Neural-network predictions (not simulated directly):

Crystal & Space group & Functional & Colour CIELAB (L*) \\
\hline
Sc$_4$GeBiTe$_2$ & P2/m, no. 10 & ML-r²SCAN+rVV10 & 69.8 \\